A fitted model's guesses for known or invented materials (not calculations).

Task: estimate the ML-r2SCAN with HSE06's shift result for glassy Ta0.74Mg0.26O2.11 (remark: a learned potential made the glass; this method failed a lab check).
Answer: refractive index at 633 nm 2.03

Task: estimate the ML-r2SCAN+rVV10 result for SnTe5 [No. 12].
Answer: modulus of elasticity in tension 34 GPa